Machine-learning estimates, not calculations

3C-carborundum [F-43m], pair made of a substitutional magnesium impurity at the carbon site and a substitutional iodine impurity at the silicon site by ML-HSE06 (remark: shallow levels aren't counted) => E(-/0) - E_VBM 2.11 eV
monoclinic ZrO2 [P21/c], Na on Zr's site next to Y on Zr's site by ML-predicted HSE06 (remark: shallow levels aren't counted) => E(-/0) - E_VBM 0.8 eV
polar orthorhombic hafnium(IV) oxide [Pca2_1], pair made of the vanadium interstitial and a substitutional silicon impurity at the oxygen site by ML-predicted HSE06 (remark: shallow levels aren't counted) => E(6+/7+) - E_VBM 2.09 eV
zircon-type hafnium(IV) silicate, pair made of a substitutional yttrium impurity at the silicon site and a substitutional tantalum impurity at the hafnium site by surrogate HSE06 (remark: shallow levels aren't counted) => E(-/0) - E_VBM 5.23 eV